Values estimated by a neural network for possibly hypothetical materials (not calculations).

formula & symmetry & method & remark & result \\
\hline
Fr2P3 & Fmmm & ML-HSEsol & - & static k value 7.9 \\
AlBe gate on Al2O3, with 7 interfacial O atoms per nm² & - & ML-r2SCAN meta-GGA & a learned potential made the glass; this method failed a lab check & gate electrode EWF 3.57 eV \\
BiAsSe2 & P21 & ML-r2SCAN meta-GGA & - & predicted electronic band gap 1.01 eV \\
Hf2Sc2In9Pd11 & P2_1/m & ML-r2SCAN meta-GGA & - & B_0 123 GPa \\